| formula | symmetry | method | hole effective mass mp* [m0] |
|---|---|---|---|
| Ca2 F6 Mg1 | P4₂/mnm | ML-r²SCAN+U | 6 |
| Ag1 C10 Cl12 F1 O3 | P2₁ | ML-r²SCAN+rVV10 | 9 |
| K4 Ni7 O24 P6 | Cm | ML-r²SCAN+U | 13 |
| HfZn8SnB2N10 | Pcca | ML-DFT (r2SCAN) | 1.4 |
| Ag2 La2 O2 S1 Se1 | P4mm | ML-DFT (r2SCAN) | 0.8 |
| Si5H5BrICl | P-1 | ML-r²SCAN+rVV10 | 1.7 |
| Cd3 Cl16 Zn7 | Pm | ML-r²SCAN+rVV10 | 2.1 |
| Ba2 Cl6 N2 O8 Ru3 | Imma | ML-DFT (r2SCAN) | 5 |
| In1 P9 Sr11 | Iba2 | ML-r²SCAN+rVV10 | 0.9 |
| KCo(NH2)4 | C2221 | ML-DFT (r2SCAN) | 8 |
| O4 Pa1 Ti1 | I4₁/amd | ML-DFT (r2SCAN) | 6 |
| Br6 Ca3 F40 S2 | P4/mcc | ML-r²SCAN+rVV10 | 16 |
| Al3 As1 Se3 | Cm | ML-r²SCAN+rVV10 | 0.9 |
| Ag1 F3 Ni1 | R3̄ | ML-r²SCAN+U | 7 |
| Na2 O10 Sb2 Se2 Si1 | P2₁/c | ML-DFT (r2SCAN) | 4 |
| Ag1 Ba2 F1 O2 | R3̄m | ML-DFT (r2SCAN) | 8 |
| Fe1 O6 Sb2 Y1 | P3̄1c | ML-DFT (r2SCAN) | 2.1 |
| Ga2 O8 Sr3 Ti1 | P2₁ | ML-r²SCAN+U | 6 |
| Mg1 Mn1 O7 P2 | C2 | ML-r²SCAN+U | 16 |
| Ag3 S4 Ta1 | Pmn2₁ | ML-DFT (r2SCAN) | 1.3 |
| C4 Cl3 F1 O8 Rb4 | P6₃ | ML-DFT (r2SCAN) | 22 |
| K23U7MnH42Br6 | P1 | ML-r²SCAN+U+rVV10 | 26 |
| F1 Ge1 H5 Rb2 | I4mm | ML-DFT (r2SCAN) | 1.3 |
| RbNbTe2MoO10 | P3 | ML-DFT (r2SCAN) | 2.4 |